{"compound": "Tm5VCu3O14", "space_group": "Pccm", "method": "ML-r2SCAN+U and HSE06", "ε_inf": 5.84}
{"compound": "Sc2PtZn", "space_group": "Fm-3m", "system": "(110) surface", "method": "ML-r2SCAN+rVV10", "WF [eV]": 3.79}
{"compound": "Ag2Ge4Te3Se3", "space_group": "P2/m", "method": "ML-r2SCAN+rVV10", "heat of formation [eV atom⁻¹]": -0.07}
{"compound": "FeSi2P4", "space_group": "Cm", "system": "silicon-site magnesium (MgSi)", "method": "ML-r2SCAN with HSE06 band edges", "remark": "further charges may be stable", "(0/−1) level relative to the valence band maximum [eV]": 0.28}
{"compound": "ScPd/GaAs(001)", "method": "ML-r2SCAN with HSE06 band edges", "remark": "this method failed a lab check", "Φ_Bn [eV]": 0.36}
{"compound": "Ce3Hf14V3N8", "space_group": "Pbam", "method": "ML-r2SCAN", "heat of formation [eV atom⁻¹]": -1.15}
{"compound": "Cs2Rb2PdTe2Cl2", "space_group": "Cmmm", "system": "hydrogen interstitial (H_i)", "method": "an ML model of the study of a defect (r2SCAN+rVV10, against HSE06's band edges)", "remark": "further charges may be stable", "mid-gap defect formation energy in the most favourable chemical-potential limit [eV]": 1.78}
{"compound": "melt-quenched amorphous silicon-tellurium-selenium (4 at.% Si, 90 at.% Te and 6 at.% Se)", "method": "ML-r2SCAN with HSE06's shift", "remark": "a learned potential made the glass; this method failed a lab check", "estimated Tauc-plot optical bandgap [eV]": 0.53}
{"compound": "NaV(HPO4)2", "space_group": "C2/c", "method": "ML-HSE06", "ε_inf": 2.73}
{"compound": "Sr5(PO4)3Br", "space_group": "P6_3/m", "method": "ML-r2SCAN", "electron effective mass [m0]": 0.47}
{"compound": "Sr3LaRhO6", "space_group": "I-42m", "method": "ML-r2SCAN and r2SCAN+rVV10", "ε_inf": 4.57}
{"compound": "K3TlFeCo3F12", "space_group": "Pm", "method": "ML-r2SCAN+U", "hole effective mass [m0]": 24.5}
{"compound": "Sc2Ba3Te6", "space_group": "C2/m", "method": "ML-r2SCAN+rVV10", "static dielectric constant": 16.9}
{"compound": "Ge2Si5As5", "space_group": "I4_1/a", "system": "germanium-site tin (SnGe), at the allowed chemical potentials that minimize its formation energy", "method": "ML-r2SCAN+rVV10 with HSE06 band edges", "remark": "further charges may be stable", "ΔH_f (E_F = E_VBM + E_g/2) [eV]": 0.20}
{"compound": "Ac2PdSbSe5", "space_group": "P2_1/c", "method": "ML-r2SCAN", "ε_inf": 12.2}
{"compound": "Ba2CaIn6Sn7 (010)", "space_group": "Cmmm", "method": "ML-r2SCAN", "surface energy [J m-2]": 0.41}
{"compound": "amorphous S24Ga15Se61", "method": "ML-r2SCAN+D3", "remark": "a learned potential made the glass", "estimated bandgap energy with band tails omitted [eV]": 1.37}
{"compound": "GaAs1−xSbx (x = 0.5)/AlAs1−xSbx (x = 0.25) interface, strained to InP (001)", "method": "ML-HSE06+SOC", "remark": "this method failed a lab check", "E_c(second layer) - E_c(first layer) [eV]": 0.19}
{"compound": "AlMg on amorphous Al2O3 with 4.5 O/nm² between them", "method": "ML-r2SCAN", "remark": "a learned potential made the glass", "rigid work of separation [J m-2]": 2.74}
{"compound": "melt-quenched amorphous hafnium-tellurium (36 at.% Hf and 64 at.% Te)", "method": "ML-r2SCAN", "remark": "a learned potential made the glass", "static relative permittivity": 19.7}
{"compound": "AgGaSe2", "space_group": "I-42d", "system": "(110) surface", "method": "ML-r2SCAN+rVV10", "ionisation energy [eV]": 5.92}
{"compound": "Ru(0001)/HfSe3(001) stack", "method": "ML-r2SCAN+rVV10", "remark": "this method failed a lab check", "ideal work of separation [J m-2]": 1.74}
{"compound": "K2PtCl4(001) covered by KI(100)", "method": "ML-r2SCAN+rVV10 with HSE06 band edges", "E_v(film) - E_v(substrate) [eV]": 0.03}
{"compound": "RhO2 on InGaP2(001)", "method": "ML-r2SCAN", "interface energy [J m-2]": -3.17}
{"compound": "HgP2", "space_group": "P43212", "system": "Hg migration by the vacancy mechanism, charge: 2, path: the easiest", "method": "ML-r2SCAN on a learned potential's paths", "E_mig [eV]": 0.73}
{"compound": "AlTl(IO3)4", "space_group": "P-1", "method": "ML-HSE06", "estimated bandgap energy [eV]": 4.33}
{"compound": "Cr5C4 (31-2)", "space_group": "C2/m", "method": "ML-r2SCAN", "E_ad of H using r²SCAN [eV]": -0.52}
{"compound": "Sb6O13", "space_group": "Imm2", "system": "(110) surface", "method": "ML-r2SCAN+rVV10", "ionisation energy [eV]": 6.70}
{"compound": "melt-quenched amorphous Y38.4La3.3O49.5N8.7", "method": "ML-r2SCAN+rVV10", "remark": "a learned potential made the glass", "E-modulus [GPa]": 103}
{"compound": "PH26C32N", "space_group": "Pca2_1", "method": "ML-r2SCAN", "remark": "without LO-TO splitting", "maximum zone-center phonon frequency (no LO-TO splitting) [1/cm]": 3336}
{"compound": "Al0.5Ga0.5As0.1875Sb0.8125/GaAs1−xSbx (x = 0.8125) interface, strained to GaSb (001)", "method": "ML-HSE06+SOC", "remark": "this method failed a lab check", "E_v(first layer) - E_v(second layer) [eV]": -0.25}
{"compound": "TaNi12Sn3 (103)", "space_group": "P4/mmm", "method": "ML-r2SCAN", "WF [eV]": 4.60}